Estimates, from a fitted model

For each compound: ML-estimated formation energy [eV/at.]; ML-estimated incompressibility [gigapascals]; ML-estimated thermal conductivity [W/(cm K)]; ML-estimated Debye temperature [K]
Rb5Tc2BS11 | -0.95 18.8 0.0088 179
K2InSi3HO9 (P-1, no. 2) | -2.62 54 0.0193 430
Hf0.7191Sc0.0459B2 | -0.86 236 0.443 691
Cs2LiErCl6 | -2.50 23.0 0.0073 194
Rb2Ge3PtBr18 | -0.87 11.2 0.00500 124
Tl2PdBr4 | -0.76 13.5 0.0066 108
AlMg2F6 | -3.77 92 0.082 576
Mg3Tl2O6 | -1.96 134 0.0495 388